# Learned estimates of DFT results for materials that may not exist (not calculations)

| Formula | Functional | Remark | n-type Schottky barrier [eV] |
|---|---|---|---|
| AlGaN2 (0001) with a Zr3Ga2 overlayer | ML-r²SCAN with HSE06 band edges | this method failed a lab check | 0.81 |
| AlN (10-10) with an Ag overlayer | ML-r²SCAN with HSE06 band edges | this method failed a lab check | 3.10 |